# Predictions of a model fitted to DFT (not calculations)

Formula  Theory  Remark  Young's modulus [GPa]
amorphous AlZrOx (Al:Zr = 91:9)  ML-r²SCAN+rVV10  a learned potential made the glass  160
amorphous Mo87Y13  ML-DFT (r2SCAN)  a learned potential made the glass; the modulus is about 15% above a fully relaxed glass's  118
amorphous YBaSiHfOx (Y:Ba:Si:Hf = 35:29:18:18)  ML-r²SCAN+rVV10  a learned potential made the glass  75
amorphous Ge–P–Te–Se (9 at.% Ge, 34 at.% P, 8 at.% Te and 49 at.% Se)  ML-r²SCAN+rVV10  a learned potential made the glass  16.8
amorphous SnGaHfOx (Sn:Ga:Hf = 55:26:19)  ML-r²SCAN+rVV10  a learned potential made the glass  134
amorphous Al46Zr34Y20 oxide  ML-r²SCAN+rVV10  a learned potential made the glass  136
amorphous Te44Pb31Ti19Nb6 oxide  ML-r²SCAN+rVV10  a learned potential made the glass  41.9
amorphous PYOx (P:Y = 92:8)  ML-r²SCAN+rVV10  a learned potential made the glass  56
amorphous LuNbYOx (Lu:Nb:Y = 50:43:7)  ML-r²SCAN+rVV10  a learned potential made the glass  101
amorphous Si82Ni18 oxide  ML-r²SCAN+rVV10  a learned potential made the glass  67
amorphous Zn63Sn21Co16 oxide  ML-r²SCAN+rVV10  a learned potential made the glass  105
amorphous Ga–Ge–Te–Se (21 at.% Ga, 38 at.% Ge, 21 at.% Te and 20 at.% Se)  ML-r²SCAN+rVV10  a learned potential made the glass  44.1
FeB glass (atomic ratio Fe:B = 75:25)  ML-DFT (r2SCAN)  a learned potential made the glass; the modulus is about 15% above a fully relaxed glass's  189
amorphous titanium zirconium oxide (Zr/(Ti+Zr) = 0.31)  ML-r²SCAN+rVV10  a learned potential made the glass  130
amorphous Sr58Si30Hf12 oxide  ML-r²SCAN+rVV10  a learned potential made the glass  67
W–Ir–Ti–Zr glass (66 at.% W, 21 at.% Ir, 8 at.% Ti and 5 at.% Zr)  ML-DFT (r2SCAN)  a learned potential made the glass; the modulus is about 15% above a fully relaxed glass's  200
amorphous In–Te–Se (13 at.% In, 16 at.% Te and 71 at.% Se)  ML-r²SCAN+rVV10  a learned potential made the glass  19.2
amorphous NbHfMgOx (Nb:Hf:Mg = 58:31:11)  ML-r²SCAN+rVV10  a learned potential made the glass  94
Ni–Ir–Ca glass (69 at.% Ni, 23 at.% Ir and 8 at.% Ca)  ML-DFT (r2SCAN)  a learned potential made the glass; the modulus is about 15% above a fully relaxed glass's  118
amorphous AlNbOx (Al:Nb = 87:13)  ML-r²SCAN+rVV10  a learned potential made the glass  153
amorphous Si79Ga21 oxynitride with 39% N  ML-r²SCAN+rVV10  a learned potential made the glass  130
amorphous Nb–Sb–Te–Se (22 at.% Nb, 26 at.% Sb, 12 at.% Te and 40 at.% Se)  ML-r²SCAN+rVV10  a learned potential made the glass  32.5
Co–Fe–Ta glass (73 at.% Co, 20 at.% Fe and 7 at.% Ta)  ML-DFT (r2SCAN)  a learned potential made the glass; the modulus is about 15% above a fully relaxed glass's  164
amorphous Mo62N38  ML-DFT (r2SCAN)  a learned potential made the glass; the modulus is about 15% above a fully relaxed glass's  220
Fe–Y–C glass (83 at.% Fe, 11 at.% Y and 6 at.% C)  ML-DFT (r2SCAN)  a learned potential made the glass; the modulus is about 15% above a fully relaxed glass's  113
amorphous Sb56Al44 oxide  ML-r²SCAN+rVV10  a learned potential made the glass  114
amorphous Si-Mg-O-N (cation ratio Si:Mg = 53:47, N/(N+O) = 0.33)  ML-r²SCAN+rVV10  a learned potential made the glass  136
Ta–Ti glass (81 at.% Ta and 19 at.% Ti)  ML-DFT (r2SCAN)  a learned potential made the glass; the modulus is about 15% above a fully relaxed glass's  124
amorphous Hf-La-O-N (cation ratio Hf:La = 61:39, N/(N+O) = 0.13)  ML-r²SCAN+rVV10  a learned potential made the glass  112
amorphous Ge–Sb–Te–Se (31 at.% Ge, 24 at.% Sb, 11 at.% Te and 34 at.% Se)  ML-r²SCAN+rVV10  a learned potential made the glass  27.3
amorphous Sn62Zr32Zn6 oxide  ML-r²SCAN+rVV10  a learned potential made the glass  129
amorphous Al55Si25P13Zr7 oxide  ML-r²SCAN+rVV10  a learned potential made the glass  99